ML estimates for possibly hypothetical materials

MgPt2Zn (space group Cmcm, no. 63) by ML-DFT-r2SCAN → daylight transmittance of a 10 nm film 28 %
PtPdP (space group F-43m) by ML-DFT-r2SCAN → daylight transmittance of a 10 nm film 41 %
Sr9Al21GaCu7 (space group Pm, no. 6) by ML-DFT-r2SCAN → daylight transmittance of a 10 nm film 21 %
Cu3Zn2Si4 (space group C2/m, no. 12) by ML-DFT-r2SCAN → daylight transmittance of a 10 nm film 19 %
TiAlCr2Fe2Co2 (space group P42/mmc) by ML-DFT-r2SCAN → daylight transmittance of a 10 nm film 14 %
Sc3Ag2Au4 (space group C2/m) by ML-DFT-r2SCAN → daylight transmittance of a 10 nm film 34 %
Ba2SrGd6Hf3Ir2Au4 (space group P1, no. 1) by ML-DFT-r2SCAN → daylight transmittance of a 10 nm film 32 %
FeAg4 (space group C2/m) by ML-DFT-r2SCAN → daylight transmittance of a 10 nm film 35 %
YSi2 (space group R-3m, no. 166) by ML-DFT-r2SCAN → daylight transmittance of a 10 nm film 23 %
WLaPd2 (space group Pmmm) by ML-DFT-r2SCAN → daylight transmittance of a 10 nm film 23 %
YGe2 (space group Cmcm) by ML-DFT-r2SCAN → daylight transmittance of a 10 nm film 33 %
Zr2Rh3Ga (space group P-3m1, no. 164) by ML-DFT-r2SCAN → daylight transmittance of a 10 nm film 30 %
Hf2MgCuRhS8 (space group R-3m, no. 166) by ML-DFT-r2SCAN → daylight transmittance of a 10 nm film 57 %
CaAu3 (space group Pm-3m, no. 221) by ML-DFT-r2SCAN → daylight transmittance of a 10 nm film 41 %
ZrTa3Nb3Au (space group Imm2, no. 44) by ML-DFT-r2SCAN → daylight transmittance of a 10 nm film 21 %
ZnMoPd5Pt5 (space group P-3m1, no. 164) by ML-DFT-r2SCAN → daylight transmittance of a 10 nm film 16 %